{"formula": "interface of β-AlGaO3 with β-Al0.75In0.5Ga0.75O3, pseudomorphic on β-In0.25Ga1.75O3(001)", "xc": "an ML model of a dielectric-dependent hybrid + SOC", "remark": "this method failed a lab check", "valence-band edge of β-AlGaO3 above that of β-Al0.75In0.5Ga0.75O3 [eV]": -0.14}
{"formula": "HfSn2O6", "sg": "Pnnm, no. 58", "case": "N-on-O substitution (N_{O})", "xc": "ML-r2SCAN+rVV10 with HSE06 band edges", "remark": "further charges may be stable", "E(0/−) - E_VBM [eV]": 2.51}
{"formula": "Cu3Br3SiSe8", "sg": "P-4, no. 81", "xc": "ML-HSE06", "estimated energy gap [eV]": 1.81}
{"formula": "V2Zn2TeSe3", "sg": "C2, no. 5", "xc": "ML-DD-r2SCANH with spin-orbit coupling", "estimated energy gap [eV]": 1.56}
{"formula": "LaRhAuSn2(001) surface", "sg": "P2, no. 3", "xc": "ML-r²SCAN", "electron work function [eV]": 4.15}
{"formula": "Sr6MnO8", "sg": "Fm-3m, no. 225", "xc": "ML-HSE06", "ε_∞": 3.52}
{"formula": "SrCrO4", "sg": "P2/c", "case": "Cr and Sr on each other's sites, charge: 0", "xc": "ML-r²SCAN", "antisite pair formation energy (nearby sites) [eV]": 6.43}
{"formula": "fcc Al(111) on a cubic Xe(111) substrate", "xc": "ML-r2SCAN+rVV10 with HSE06 band edges", "remark": "this method failed a lab check", "n-type Schottky barrier [eV]": 3.03}